Estimates from a network trained on simulations (not simulated directly).

[ML-r2SCAN] AlNb₅Rh₄ (space group P4/mmm, #123): (ρλ)_max (worst transport axis) = 14.7 ×10⁻¹⁶ Ω m²
[ML-r2SCAN] Ga₂NbPt₉ (space group P4/mmm, #123): (ρλ)_max (worst transport axis) = 27.1 ×10⁻¹⁶ Ω m²
[ML-r2SCAN] Au₂Cu₄La₃ (space group C2/m, #12): (ρλ)_max (worst transport axis) = 16.8 ×10⁻¹⁶ Ω m²
[ML-r2SCAN] Co₃NTi₂ (space group R-3m, #166): (ρλ)_max (worst transport axis) = 19.5 ×10⁻¹⁶ Ω m²
[ML-r2SCAN] CuLa₂Sn₂ (space group C2/m, #12): (ρλ)_max (worst transport axis) = 91 ×10⁻¹⁶ Ω m²
[ML-r2SCAN] Ca₄CuPd₅ (space group P4/mmm, #123): (ρλ)_max (worst transport axis) = 21.1 ×10⁻¹⁶ Ω m²
[ML-r2SCAN] Al₇Ba₂Hg (space group P4mm, #99): (ρλ)_max (worst transport axis) = 79 ×10⁻¹⁶ Ω m²
[ML-r2SCAN] PdPt₂Sr₂ (space group C2/c, #15): (ρλ)_max (worst transport axis) = 45.6 ×10⁻¹⁶ Ω m²
[ML-r2SCAN] Sc₂Zn₅Zr (space group I4/mmm, #139): (ρλ)_max (worst transport axis) = 29.9 ×10⁻¹⁶ Ω m²
[ML-r2SCAN] ordered CoMoAs₀.₈P₁.₂ (space group Cm, #8): (ρλ)_max (worst transport axis) = 47.7 ×10⁻¹⁶ Ω m²
[ML-r2SCAN] Ni2Tl3 (space group P-3m1): (ρλ)_max (worst transport axis) = 18.5 ×10⁻¹⁶ Ω m²
[ML-r2SCAN] Co₃La₂Ru₈W₃Zn (space group Ima2, #46): (ρλ)_max (worst transport axis) = 34.9 ×10⁻¹⁶ Ω m²
[ML-r²SCAN+rVV10] Mg₃Sn₃Ta₂Te₈Y₁₆ (space group P-1, #2): (ρλ)_max (worst transport axis) = 71 ×10⁻¹⁶ Ω m²
[ML-r2SCAN] Cu₃MgZr (space group Cmcm, #63): (ρλ)_max (worst transport axis) = 21.0 ×10⁻¹⁶ Ω m²
[ML-r²SCAN+rVV10] Ca₉Ni₄Pt₂Sm₃ (space group C2/m, #12): (ρλ)_max (worst transport axis) = 43.1 ×10⁻¹⁶ Ω m²
[ML-r2SCAN] Al₁₆Fe₃Zr₄ (space group P4/mmm, #123): (ρλ)_max (worst transport axis) = 45.4 ×10⁻¹⁶ Ω m²